Machine-learning estimates, not calculations

ML-predicted HSE06 gives the F_i defect and interstitial Cl side by side in diamond-cubic Ge (Fd-3m) a neutral complex dissociation energy of 1.44 eV.